Estimated by a model fitted to DFT

Formula  Symmetry  System  Theory  Remark  Result
monoclinic hafnium oxide  P21/c  Ti–H complex (Ti_Hf–H_i)  surrogate DFT-HSE06  shallow levels aren't counted  transition level below conduction band (0/-2) 1.3 eV
rutile tin dioxide  P42/mnm  Hf–vacancy complex (Hf_Sn–V_O)  ML-DFT-HSE06  shallow levels aren't counted  transition level below conduction band (+2/+1) 0.27 eV
AlN (aluminum nitride)  -  Ni hopping between interstitial positions, 1+ charge state  estimated DFT-r2SCAN  -  migration barrier 1.01 eV
ZnSe (zinc selenide)  -  Be–vacancy complex (Be_Zn–V_Se)  estimated DFT-HSE06  shallow levels aren't counted  transition level above valence band (+2/0) 1.46 eV
bromellite (beryllium oxide)  -  Re–Ni complex (Re_Be–Ni_i)  estimated DFT-HSE06  -  binding energy (positive if they attract) (Re_Be(-3) + Ni_i(-2) → Re_Be–Ni_i(-5)) 0.25 eV
hexagonal boron nitride  -  I–vacancy complex (I_N–V_B)  estimated DFT-HSE06  shallow levels aren't counted  transition level above valence band (+2/+1) 0.31 eV
diamond cubic Si  Fd-3m  S on Si's site next to interstitial Mn  ML-DFT-HSE06  -  binding energy (positive if they attract) (Fermi level at the valence band's top) -0.17 eV
AlAs (aluminum arsenide)  -  V_Al-mediated Nb_Al diffusion, 1- charge state  estimated DFT-r2SCAN  -  migration barrier 2.03 eV
GaN (gallium nitride)  -  As–O complex (As_Ga–O_i)  ML-predicted DFT-HSE06  -  binding energy (positive if they attract) (As_Ga(+2) + O_i(0) → As_Ga–O_i(+2)) 0.25 eV
beta-Ga2O3  C2/m  Ge on Ga's site next to Zn on Ga's site  ML-predicted DFT-HSE06  -  binding energy (positive if they attract) (between neutral defects) 3.72 eV
zircon-type ZrSiO4  -  Ga–La complex (Ga_Si–La_Si)  surrogate DFT-HSE06  shallow levels aren't counted  transition level below conduction band (-1/-2) 4.62 eV
ZnO (zinc oxide)  -  C–Sn complex (C_O–Sn_Zn)  ML-DFT-HSE06  -  binding energy (positive if they attract) (between neutral defects) 2.46 eV
zinc-blende ZnS  -  As–Sc complex (As_Zn–Sc_Zn)  estimated DFT-HSE06  -  binding energy (positive if they attract) (between neutral defects) 1.75 eV
tetragonal germanium dioxide  -  P–W complex (P_Ge–W_Ge)  ML-DFT-HSE06  shallow levels aren't counted  transition level above valence band (+2/+1) 2.63 eV
bixbyite yttrium oxide  -  V_O-mediated P_O diffusion, 1+ charge state  ML-DFT-HSE06  -  migration barrier 2.05 eV
4H-silicon carbide  -  Cl–Ga complex (Cl_C–Ga_C)  estimated DFT-HSE06  shallow levels aren't counted  transition level above valence band (0/-1) 2.9 eV
monoclinic ZrO2  P21/c  vacancy of O next to a vacancy of O  ML-DFT-HSE06  -  binding energy (positive if they attract) (v_O(0) + v_O(+1) → v_O–v_O(+1)) 0.2 eV
bixbyite indium oxide  Ia-3  As–Fe complex (As_In–Fe_i)  surrogate DFT-HSE06  shallow levels aren't counted  transition level above valence band (+1/0) 2.58 eV
2H-tungsten disulfide  -  Ga–N complex (Ga_S–N_S)  ML-predicted DFT-HSE06  shallow levels aren't counted  transition level above valence band (-1/-2) 1.25 eV
monoclinic ordered Hf0.5Zr0.5O2  Pc  Lu–N complex (Lu_Hf–N_O), atomically ordered alloy  estimated DFT-HSE06  shallow levels aren't counted  transition level above valence band (0/-2) 2.18 eV
α-alumina  -  Fe–Ga complex (Fe_Al–Ga_Al)  ML-estimated DFT-HSE06  -  binding energy (positive if they attract) (Fe_Al(0) + Ga_Al(0) → Fe_Al–Ga_Al(0)) 0 eV
Sc2O3  Ia-3  S migration by the vacancy mechanism, bixbyite, on O's site, paired with a vacancy of O, charge +2  surrogate DFT-r2SCAN  -  migration barrier 1.9 eV
orthorhombic disilicon dinitride oxide  -  S hopping between interstitial positions, 1+ charge state  surrogate DFT-r2SCAN  -  migration barrier 0.75 eV
Ge (germanium)  -  Te–Be complex (Te_Ge–Be_i)  surrogate DFT-HSE06  -  binding energy (positive if they attract) (between neutral defects) 0.56 eV
rhombohedral perovskite lanthanum aluminate  -  Sc–W complex (Sc_La–W_La)  ML-DFT-HSE06  -  binding energy (positive if they attract) (Sc_La(0) + W_La(+2) → Sc_La–W_La(+2)) 0.19 eV
MgO (magnesium oxide)  -  Ba–vacancy complex (Ba_Mg–V_O)  estimated DFT-HSE06  shallow levels aren't counted  transition level above valence band (+2/+1) 2.93 eV
zinc-blende boron arsenide  -  Cl–Y complex (Cl_As–Y_B)  surrogate DFT-HSE06  shallow levels aren't counted  transition level above valence band (+2/+1) 0.68 eV
zinc-blende SiGe  F-43m  O on Ge's site next to interstitial Na, an ordered alloy  ML-estimated DFT-HSE06  shallow levels aren't counted  transition level above valence band (0/-1) 0.73 eV
GaAs (gallium arsenide)  -  Li–Mg complex (Li_Ga–Mg_Ga)  surrogate DFT-HSE06  -  binding energy (positive if they attract) (between neutral defects) 0.28 eV
cubic C (carbon)  Fd-3m  Al–O complex (Al_C–O_i)  estimated DFT-HSE06  -  binding energy (positive if they attract) (Fermi level at mid-gap) 0.91 eV
SrTiO3  I4/mcm  N migration by the interstitial mechanism, tetragonal, charge +1  surrogate DFT-HSE06  -  migration barrier 1.4 eV
HfSiO4  I41/amd  Cl on O's site next to Nb on Hf's site  surrogate DFT-HSE06  -  binding energy (positive if they attract) (between neutral defects) 2.31 eV